Surrogate-model predictions for known or invented materials (not simulated directly):

With ML-r2SCAN+U, we obtain for Ca2Ni3O8 [P4332] (at 300 K) a lattice thermal conductivity κ_pure of isotopically pure material of 15.6 W/m·K.
With ML-r²SCAN, we obtain for CaHf(PO4)2 [Ccce] a lattice contribution to the thermal conductivity at 300 K (directional average, single isotope per element, r2SCAN + BTE) of 4.6 W/m·K.
With ML-r²SCAN, we obtain for Cu₂SnO₅ [P2/c] a lattice contribution to the thermal conductivity at 300 K (directional average, single isotope per element, r2SCAN + BTE) of 12.6 W/m·K.
Calculations on CrPu(PO₄)₂ [P2₁/m] (at 300 K) with ML-r2SCAN+U yield a lattice thermal conductivity κ_pure of isotopically pure material of 6.4 W/m·K.
With ML-r²SCAN, we obtain for Rb3CoO2 [R3c] (at 300 K) a lattice thermal conductivity κ_pure of isotopically pure material of 0.78 W/m·K.
Calculations on ZrSi₂O₆ [P1] (temperature: 300) with ML-r²SCAN yield a lattice contribution to the thermal conductivity at 300 K (directional average, single isotope per element, r2SCAN + BTE) of 4.9 W/m·K.
With ML-r²SCAN, we obtain for Bi2ZnO4 [Pnma] a lattice contribution to the thermal conductivity at 300 K (directional average, single isotope per element, r2SCAN + BTE) of 2.02 W/m·K.
With ML-r²SCAN, we obtain for NaMgAlTe3 [R-3c] (temperature: 300) a lattice contribution to the thermal conductivity at 300 K (directional average, single isotope per element, r2SCAN + BTE) of 1.06 W/m·K.
With ML-r²SCAN, we obtain for Rb₃Pb₂PaSe₆ [C2/m] a lattice contribution to the thermal conductivity at 300 K (directional average, single isotope per element, r2SCAN + BTE) of 0.94 W/m·K.
With ML-r2SCAN+rVV10, we obtain for RbK₂BiAs₂ [Cmce] a lattice contribution to the thermal conductivity at 300 K (directional average, single isotope per element, r2SCAN + BTE) of 0.53 W/m·K.
Calculations on NiCo₃O₈ [R3̄m] (at 300 K) with ML-r2SCAN+U+rVV10 yield a lattice thermal conductivity κ_pure of isotopically pure material of 140 W/m·K.
With ML-r²SCAN, we obtain for NdTmS₃ [P2₁/m] (at 300 K) a lattice thermal conductivity κ_pure of isotopically pure material of 3.3 W/m·K.